an ML model of the study of a defect (r²SCAN, against HSE06's band edges, with one trapped carrier's self-interaction removed) predicts that the Li_i defect in ringwoodite (Mg2SiO4) (remark: further charges may be stable) has a ΔEf of the defect at midgap under optimal growth conditions for its formation of 2.3 eV. an ML model of the study of a defect (r²SCAN, against HSE06's band edges) predicts that the V_Bi defect in rhombohedral Bi2FeCrO6 (R32) (remark: further charges may be stable) has a ΔEf of the defect at midgap under optimal growth conditions for its formation of 0.9 eV. ML-r²SCAN+rVV10 with HSE06 band edges predicts that Te vacancy in InSb3Te6 (Cm) (in the growth that favours it most) (remark: further charges may be stable) has an energy of defect formation with the Fermi level at the gap centre of 1.2 eV. an ML model of the study of a defect (r²SCAN+rVV10, against HSE06's band edges) predicts that the Cr_As defect in monoclinic BiAsTe3 (P21/m) (remark: further charges may be stable) has a ΔEf of the defect at midgap under optimal growth conditions for its formation of 0.2 eV. an ML model of the study of a defect (r²SCAN+rVV10, against HSE06's band edges) gives P on S's site in YAuS2 (R-3m) (remark: further charges may be stable) a ΔEf of the defect at midgap under optimal growth conditions for its formation of 2.8 eV. an ML model of the study of a defect (r²SCAN, against HSE06's band edges, with one trapped carrier's self-interaction removed) predicts that the Si_V defect in cubic V2TiO7 (Pa-3) (remark: further charges may be stable) has a ΔEf of the defect at midgap under optimal growth conditions for its formation of 1.2 eV. ML-r²SCAN+rVV10 with HSE06 band edges gives interstitial Al in W2MoS6 (P-6m2) (in the growth that favours it most) (remark: further charges may be stable) an energy of defect formation with the Fermi level at the gap centre of 3.2 eV. ML-r²SCAN+rVV10 with HSE06 band edges predicts that the Se_Zr defect in trigonal Zr2SeS3 (P3m1) (in the growth that favours it most) (remark: further charges may be stable) has an energy of defect formation with the Fermi level at the gap centre of 2.2 eV. ML-r²SCAN with HSE06 band edges gives Nb on Ti's site in TiSiO4 (F-43m) (in the growth that favours it most) (remark: further charges may be stable) an energy of defect formation with the Fermi level at the gap centre of 0.4 eV. an ML model of the study of a defect (r²SCAN+rVV10, against HSE06's band edges) predicts that interstitial I in GeAs2 (Pbam) (remark: further charges may be stable) has a ΔEf of the defect at midgap under optimal growth conditions for its formation of 2.8 eV. an ML model of the study of a defect (r²SCAN+rVV10, against HSE06's band edges) predicts that Ga-site vanadium in tetragonal Ga2InAg3Se6 (I-4) (remark: further charges may be stable) has a ΔEf of the defect at midgap under optimal growth conditions for its formation of 0.7 eV. an ML model of the study of a defect (r²SCAN, against HSE06's band edges) gives Cr on Ti's site in Sc2TiO5 (Cmc21) (remark: further charges may be stable) a ΔEf of the defect at midgap under optimal growth conditions for its formation of 0.6 eV.